Estimates for ideal, clean interfaces

surrogate r²SCAN+rVV10 gives PtGe(101) grown on PaOBr$_3$(10$\bar{1}$) (remark: this method failed a lab check: work of separation) a separation work of 0.38 J m⁻².
surrogate r²SCAN+rVV10 gives P63/mmc Nb2GaC(0001) on P63/mmc Mg(10-11) a separation work of 3.07 J m⁻².
surrogate r²SCAN+rVV10 predicts that P63/mmc Ti2GaN(0001) on P3121 BeF2(10-10) (remark: this method failed a lab check: work of separation) has a separation work of 1.51 J m⁻².
surrogate r²SCAN+rVV10 gives Zr(0001) grown on CrO$_2$(100) a separation work of 5.29 J m⁻².
surrogate r²SCAN+rVV10 predicts that RuAl(110) on top of LaInO$_3$(001) (orthorhombic perovskite structure) (remark: this method failed a lab check: a work of adhesion's change between two substrates) has an ideal work of separation (W$_{sep}$) of 2.22 J m⁻².
surrogate r²SCAN+rVV10 predicts that Ni$_3$Sn$_4$(100) grown on MgAl$_2$C$_2$(10$\bar{1}$1) (remark: this method failed a lab check: work of separation) has a separation work of 2.32 J m⁻².
surrogate r²SCAN+rVV10 predicts that Ni$_3$Si(100) grown on ZrPtGe(100) has a separation work of 4.35 J m⁻².
surrogate r²SCAN+rVV10 predicts that I41/amd YSi2(101) on Pm-3m TiIr3(110) has a separation work of 4.92 J m⁻².
surrogate r²SCAN+rVV10 gives NbIr(100) grown on TaS$_3$(10$\bar{1}$) a separation work of 2.3 J m⁻².
surrogate r²SCAN+rVV10 gives Ba$_2$ZnN$_2$(001) grown on Sr$_2$In$_2$O$_5$(100) a separation work of 2.12 J m⁻².
surrogate r²SCAN+rVV10 gives P-6m2 WC(10-10) on Pnma Sb2Se3(100) (remark: this method failed a lab check: work of separation) a separation work of 0.91 J m⁻².
surrogate r²SCAN+rVV10 predicts that TaP(101) grown on Bi(0001) has a separation work of 1 J m⁻².
surrogate r²SCAN+rVV10 gives NdZn(100) grown on FeNi$_3$(100) a separation work of 4.18 J m⁻².
surrogate r²SCAN+rVV10 gives Bi(0001) grown on SrPd$_5$(10$\bar{1}$0) a separation work of 2.19 J m⁻².
surrogate r²SCAN+rVV10 predicts that Ta(110) grown on Pb$_2$ZrTiO$_6$(110) [perovskite (100)] (remark: this method failed a lab check: work of separation) has a separation work of 2.31 J m⁻².
surrogate r²SCAN+rVV10 predicts that Ca$_3$Ti$_2$O$_7$(100) grown on BaMg$_2$As$_2$(0001) has a separation work of 1.37 J m⁻².